According to ML-DFT-HSE06, trigonal KRhCdH6 [P312, no. 149] has an estimated band-gap energy of 3.3 eV.
According to ML-r2SCAN with hybrid band edges, a GaN channel with an a-Hf0.5Sm0.5O1.07N0.46 dielectric (remark: a learned potential made the glass; this method failed a lab check; 4f levels left out) has an electron tunneling barrier of 1.1 eV.
According to ML-DFT-r2SCAN, the (001) surface of orthorhombic CsCdSb [Pbca, no. 61] has an ionisation energy of 1.9 eV.
According to ML-DFT-r2SCAN, the (103) surface of orthorhombic Ir2PdZn8 [Immm, no. 71] has a surface energy of 1.3 J m-2.
At the ML-HSE06 on a learned potential's paths level, migration of the Rb interstitial in orthorhombic Rb2AgO(NO3) [Pca21, no. 29] (ion charge: 2, path: the easiest) shows a migration barrier of 0.2 eV.
At the ML-r2SCAN+rVV10 with HSE06 band edges level, the Ba2PCl (10-14)/HfSe3 (001) heterojunction shows a valence-band edge of Ba2PCl above that of HfSe3 of 0.2 eV.
According to ML-DFT-HSE06, melt-quenched amorphous Si19As21Te60 (remark: a learned potential made the glass) has an estimated gap without tail states of 1.6 eV.
At the ML-DD-RSH-CAM level, S replacing F in tetragonal NaCu2AcF8 [I422, no. 97] (remark: further charges may be stable) shows a (+/0) thermodynamic transition level above the valence band edge of 5.0 eV.
At the ML-r2SCAN with HSE06's shift level, amorphous Sn41Si25Zn18Cu16 oxide (remark: a learned potential made the glass; this method failed a lab check) shows an estimated optical band gap (Tauc) of 3.0 eV.
At the ML-DFT-HSE06 level, Cl replacing O in orthorhombic strontium molybdate(VI) [Immm, no. 71] (remark: further charges may be stable) shows a (+/0) thermodynamic transition level above the valence band edge of 3.5 eV.
According to ML-r2SCAN+rVV10, Ca4Al6O13 (100) covered by ZrCoBi (100) (remark: this method failed a lab check) has an ideal work of separation (W_sep) of 1.2 J m-2.
According to ML-DFT-r2SCAN, the (10-12) surface of hexagonal Zn2GaMoO5 [P63/mmc, no. 194] has a surface energy of 1.4 J m-2.
According to ML-DFT-r2SCAN, a neutral Ba vacancy in Ba3Rh4Ge4 [I-43m] (Ba-rich) has a ΔEf of 2.2 eV.
At the ML-DFT-r2SCAN level, Sc2B3 [Cmcm] shows an average linear thermal expansion coefficient at room temperature of 7 ppm/K.
According to ML-r2SCAN+U, monoclinic NaUWO5 [C2/c, no. 15] has a CBM effective mass of 2.4 m_0.
At the ML-HSE06 with spin-orbit coupling where it matters level, rhombohedral Gd6CrO12 [R-3, no. 148] shows a CBM effective mass of 5 m_0.
According to ML-r2SCAN with HSE06 band edges, FeB4 on AlN(0001) (remark: this method failed a lab check) has a φBn of 2.4 eV.
According to ML-DFT-r2SCAN, a NbPt2/AlGaN2 (0001) Schottky contact has an interface energy per unit area of 1.9 J m-2.
According to ML-DFT-r2SCAN, monoclinic Ti2SnO5 [P21/m, no. 11] has an electronic contribution to the dielectric constant of 5.5.
At the ML-HSE06 on a learned potential's paths level, Se migration by the interstitial mechanism in Cs4VSe4 [P-43n] (path: the easiest) shows a migration barrier of 0.5 eV.
According to ML-r2SCAN+rVV10 with HSE06 band edges, the Bi12GeO20 (110)/AgLaOS (001) heterojunction has a valence-band edge of Bi12GeO20 above that of AgLaOS of -1.4 eV.
At the ML-DFT-r2SCAN level, MnZn6Se7 [R3m] shows an ε∞ (r2SCAN) of 6.3.
At the ML-r2SCAN+rVV10 level, Cu2ZnSnS4 (001) covered by rhombohedral CuAlO2 (01-12), lattice match 2 (remark: this method failed a lab check) shows an ideal work of separation (W_sep) of 0.8 J m-2.
According to ML-DFT-r2SCAN, tetragonal CaAg2F8 [I422, no. 97] (remark: without LO-TO splitting) has an ω_max(Γ) of 593 cm-1.